Task: estimate the ML-r²SCAN+rVV10 result for 81.7ZrO$_{2}$-14.2Bi$_{2}$O$_{3}$-4.1B$_{2}$O$_{3}$ glass (mol%) (remark: a learned potential made the glass).
Answer: Young's modulus 102 GPa

Task: estimate the ML-r²SCAN+rVV10 result for La$_{0.48}$Hf$_{0.39}$Al$_{0.13}$O$_{0.901}$N$_{0.529}$ glass (remark: a learned potential made the glass).
Answer: Young's modulus 101 GPa

Q: What does ML-r²SCAN+rVV10 give for 48.4WO$_{3}$-44.1ZnO-7.5Ga$_{2}$O$_{3}$ glass (mol%) (remark: a learned potential made the glass)?
A: The Young's modulus is 51.0 GPa.

Task: estimate the ML-r²SCAN+rVV10 result for amorphous Ti60Ta34Ba6 oxide (remark: a learned potential made the glass).
Answer: Young's modulus 102 GPa

Q: What does ML-r²SCAN+rVV10 give for amorphous Si50Ga40Zr10 oxide (remark: a learned potential made the glass)?
A: The Young's modulus is 73 GPa.

Task: estimate the ML-r²SCAN+rVV10 result for amorphous Mg15Sb29Te50S6 (remark: a learned potential made the glass).
Answer: Young's modulus 24.5 GPa

Task: estimate the ML-r²SCAN+rVV10 result for Al$_{0.77}$Si$_{0.12}$B$_{0.11}$O$_{1.077}$N$_{0.322}$ glass (remark: a learned potential made the glass).
Answer: Young's modulus 160 GPa

Task: estimate the ML-r²SCAN+rVV10 result for 58WO$_{3}$-42SiO$_{2}$ glass (mol%) (remark: a learned potential made the glass).
Answer: Young's modulus 42.0 GPa

Q: What does ML-r²SCAN+rVV10 give for 47.3B$_{2}$O$_{3}$-24.8TiO$_{2}$-20.2SiO$_{2}$-7.8Y$_{2}$O$_{3}$ glass (mol%) (remark: a learned potential made the glass)?
A: The Young's modulus is 57 GPa.

Task: estimate the ML-r²SCAN+rVV10 result for amorphous Sn52Ge30Zn14Si4 oxide (remark: a learned potential made the glass).
Answer: Young's modulus 101 GPa

Q: What does ML-r²SCAN+rVV10 give for 91GeO$_{2}$-9ZrO$_{2}$ glass (mol%) (remark: a learned potential made the glass)?
A: The Young's modulus is 47.0 GPa.

Q: What does ML-r²SCAN+rVV10 give for La$_{23}$N$_{47}$H$_{30}$ glass (2.522 g/cm3) (remark: a learned potential made the glass)?
A: The Young's modulus is 119 GPa.

Q: What does ML-r²SCAN+rVV10 give for 81.9HfO$_{2}$-14.5SiO$_{2}$-3.6Ta$_{2}$O$_{5}$ glass (mol%) (remark: a learned potential made the glass)?
A: The Young's modulus is 133 GPa.

Task: estimate the ML-r²SCAN+rVV10 result for amorphous Nb81Fe11La8 oxide (remark: a learned potential made the glass).
Answer: Young's modulus 69 GPa

Task: estimate the ML-r2SCAN result for W$_{35}$Ni$_{40}$Mo$_{15}$B$_{10}$ glass (remark: a learned potential made the glass; the modulus is about 15% above a fully relaxed glass's).
Answer: Young's modulus 194 GPa

Task: estimate the ML-r²SCAN+rVV10 result for Zr$_{0.74}$Al$_{0.1}$Hf$_{0.09}$Si$_{0.07}$O$_{1.209}$N$_{0.494}$ glass (remark: a learned potential made the glass).
Answer: Young's modulus 147 GPa